Estimates, from a fitted model

For each compound: ML-estimated shear modulus [GPa]; ML-estimated Young's modulus [GPa]
CaN 38.8, 100
BaN3Nb4 94, 240
ZnTiPd2Sb2 38.4, 100
Ti3ScN2 113, 280
SrDy2Ga2O7 77, 200
FeTiV 65, 180
NdAuGa 39.3, 100
BeAl2Se4 31.4, 77